Estimates, from a fitted model

ML-estimated band gap energy [eV]
RuTe0.096S1.824 is 1.30
Mo2SnNi2Ba4S13 is 0.73
CdNaSb is 0.50
NiIn2Zn2Na12S12 is 2.39
VI1.94Br0.06 is 2.93
Mn0.0384Cu1.8816O0.9P0.18 is 1.96
YAgSe2 is 1.86
K2In0.1Ga2.9CuSe6 is 1.74